Estimated by a model fitted to DFT

Calculations on Fm-3m Co(111) on I4/mmm Cs2HgO2(001) with surrogate r²SCAN+rVV10 (remark: this method failed a lab check: work of separation) yield a work of separation of 0.41 J m⁻².
With surrogate r²SCAN+rVV10, we obtain for orthorhombic NbB(001) on top of monoclinic TaAs2(10-1) a work of separation of 2.68 J m⁻².
Calculations on rhombohedral MoB2(10-14) on top of orthorhombic RuB2(100) with surrogate r²SCAN+rVV10 yield a work of separation of 3.76 J m⁻².
Calculations on Sc(0001) on NbC(110) (rock salt structure) with surrogate r²SCAN+rVV10 (remark: this method has passed no lab check, and failed one on pairs that react) yield a work of separation of 4.69 J m⁻².
With surrogate r²SCAN+rVV10, we obtain for chalcopyrite AgGaTe2(110) on top of cubic ScNiBi(110) a work of separation of 1.65 J m⁻².
With surrogate r²SCAN+rVV10, we obtain for C15 LuIr2(110) on top of fcc Co(110) a work of separation of 3.66 J m⁻².
With surrogate r²SCAN+rVV10, we obtain for fluorite-type PtIn2(110) on top of fcc Ni(111) a work of separation of 2.98 J m⁻².
With surrogate r²SCAN+rVV10, we obtain for cubic YPd3(100) on top of tetragonal Ba2CaWO6(110) (remark: this method failed a lab check: work of separation) a work of separation of 2.16 J m⁻².